Estimates, from a fitted model

ML-estimated fusion temperature [K]:
Ni₂₃Cl₆ | 1331
Sn₉Ru₈Tb₂₆ | 1470
Rb3CeBr6 (Fm-3m) | 964
YbK₃Cl₆ | 998
BaNaF₃ | 1278
HoP₁₂ | 1019
Mn₃Ca | 1274
Eu3F12In | 1264
TeCl2 | 481
K3TbF6 | 1297
Sn₄Sc₁₇ | 1863
Pt₉Nb₈Dy₂₆ | 1447
TbCs₃I₆ (Fm-3m, no. 225) | 1005
TePtGe | 1454
Ru₈Ir₂₆Sn₉ | 1933
SnSc | 1707
Ca3PBr3 | 1472
GaYLi | 1192
SnPr₄Se₄ | 1960
K3Sb2 | 905
Li₁₇Ge₄ | 975
Nb4Mo5 | 2449
RbTe₂ | 800
Cr₄GaNiS₈ | 1528